Properties predicted by machine learning for possibly hypothetical materials (not calculations):

A neutral missing platinum atom in AgPt5As (space group P4/mmm) (Pt-rich limit) was studied in ML-r2SCAN meta-GGA, where its formation energy equals 0.5 eV.